Estimated by a model fitted to DFT

When P6/mmm TaB2(10-11) on top of Fm-3m HfO2(111) is calculated with ML-r2SCAN+rVV10 (remark: this method failed a lab check: work of separation), the work of separation (WoS) is 0.99 J/m².

We ran ML-r2SCAN+rVV10 on Ce(001) on a LaOCl(001) substrate (remark: this method failed a lab check: a work of adhesion's change between two substrates) and found that its interfacial cleavage energy is 0.77 J/m².

When Pnma TiSi(110) on P63/mmc MoSe2(0001) is calculated with ML-r2SCAN+rVV10 (remark: this method failed a lab check: work of separation), the work of separation (WoS) is 0.59 J/m².

We ran ML-r2SCAN+rVV10 on P4/nmm BaZrN2(001) on top of P-43m Cu3TaSe4(100) and found that its work of separation (WoS) is 1.26 J/m².

When P63mc CdSe(11-20) on top of Fm-3m LiH(100) is calculated with ML-r2SCAN+rVV10, the work of separation (WoS) is 0.29 J/m².

When Fm-3m YSe(100) on top of Fm-3m Au(111) is calculated with ML-r2SCAN+rVV10, the work of separation (WoS) is 2.01 J/m².

We ran ML-r2SCAN+rVV10 on Pm-3n Mo3Ge(100) on top of I-4 Cu2ZnSnS4(100) (remark: this method failed a lab check: work of separation) and found that its work of separation (WoS) is 2.51 J/m².

When P63/mmc WB2(0001) on top of Fm-3m DyH2(111) is calculated with ML-r2SCAN+rVV10, the work of separation (WoS) is 2.99 J/m².

When P21/c Pd7Se2(001) on top of Pm-3m ScPd3(100) is calculated with ML-r2SCAN+rVV10, the work of separation (WoS) is 3.42 J/m².

When P4/mcc NbTe4(100) on top of R-3m PtTe(0001) is calculated with ML-r2SCAN+rVV10, the work of separation (WoS) is 0.39 J/m².

When P63/mmc V2AlC(0001) on top of Pm-3m VIr3(111) is calculated with ML-r2SCAN+rVV10, the work of separation (WoS) is 5.91 J/m².

We ran ML-r2SCAN+rVV10 on P63/mmc Nb2GaC(0001) on top of P21/c MoO2(010) and found that its work of separation (WoS) is 3.69 J/m².

We ran ML-r2SCAN+rVV10 on P-6m2 MoP(10-11) on P-3m1 Ta2C(10-10) and found that its work of separation (WoS) is 4.94 J/m².

We ran ML-r2SCAN+rVV10 on Pm-3m LuPd(100) on top of P21/c HfO2(11-1) (remark: this method failed a lab check: work of separation) and found that its work of separation (WoS) is 2.26 J/m².

When Cmcm Pd3S(111) on top of Pm-3m TmIn3(100) is calculated with ML-r2SCAN+rVV10, the work of separation (WoS) is 3.13 J/m².

We ran ML-r2SCAN+rVV10 on P6222 NbSi2(0001) on F-43m BeTe(100) (remark: this method failed a lab check: work of separation) and found that its work of separation (WoS) is 1.63 J/m².

When Fd-3m NdMg2(110) on top of Cmcm LaRh(010) is calculated with ML-r2SCAN+rVV10, the work of separation (WoS) is 1.49 J/m².

When Pm-3m CoAl(100) on top of P-3m1 Ti2O(01-11) is calculated with ML-r2SCAN+rVV10, the work of separation (WoS) is 4.93 J/m².

We ran ML-r2SCAN+rVV10 on Im-3m W(100) on top of I4/mcm Zr2Ni(101) and found that its work of separation (WoS) is 5.17 J/m².

We ran ML-r2SCAN+rVV10 on Cmcm HfSi2(001) on top of P63mc AlN(11-20) (remark: this method failed a lab check: work of separation) and found that its work of separation (WoS) is 2.03 J/m².

When I4/mcm CoSn2(110) on top of Cmcm TlI(010) is calculated with ML-r2SCAN+rVV10 (remark: this method failed a lab check: work of separation), the work of separation (WoS) is 0.46 J/m².

We ran ML-r2SCAN+rVV10 on Pnma NiSi(011) on top of R-3m RbLaS2(10-11) (remark: this method failed a lab check: work of separation) and found that its work of separation (WoS) is 1.05 J/m².

We ran ML-r2SCAN+rVV10 on NiAl(110) on a MoN(0001) substrate (remark: this method has passed no lab check, and failed one on pairs that react) and found that its interfacial cleavage energy is 2.89 J/m².

When Fd-3m ScNi2(111) on Fm-3m CsF(110) is calculated with ML-r2SCAN+rVV10 (remark: this method failed a lab check: work of separation), the work of separation (WoS) is 1 J/m².